Compound; Functional; Density [g/cm³]
amorphous AlSiTiON (19.9 at.% Al, 14.7 at.% Si, 5.2 at.% Ti, 40.9 at.% O and 19.2 at.% N); an ML model of a learned potential; 2.94
amorphous Si35Y34Ta20Al11 oxide; an ML model of a learned potential; 4.61
amorphous titanium aluminum gallium oxide (Al/(Ti+Al+Ga) = 0.37, Ga/(Ti+Al+Ga) = 0.17); an ML model of a learned potential; 3.91
amorphous Si61Al39 oxynitride with 32% N; an ML model of a learned potential; 2.73
amorphous Sb17Ge10Se73; an ML model of a learned potential; 4.61
amorphous Sb23As44S15Te18; an ML model of a learned potential; 5.04
amorphous Si43Y30Sc27 oxide; an ML model of a learned potential; 3.65
amorphous SiYScON (28.9 at.% Si, 3.5 at.% Y, 2.4 at.% Sc, 61.9 at.% O and 3.3 at.% N); an ML model of a learned potential; 2.60
amorphous Ge–Sb–Se (33 at.% Ge, 14 at.% Sb and 53 at.% Se); an ML model of a learned potential; 4.78
amorphous aluminum lanthanum tantalum silicon oxide (La/(Al+La+Ta+Si) = 0.23, Ta/(Al+La+Ta+Si) = 0.12, Si/(Al+La+Ta+Si) = 0.11); an ML model of a learned potential; 4.56
amorphous tantalum aluminum lanthanum oxide (Al/(Ta+Al+La) = 0.31, La/(Ta+Al+La) = 0.29); an ML model of a learned potential; 6.09
amorphous AlSiLaON (16.1 at.% Al, 13.8 at.% Si, 9.4 at.% La, 50.4 at.% O and 10.3 at.% N); an ML model of a learned potential; 3.82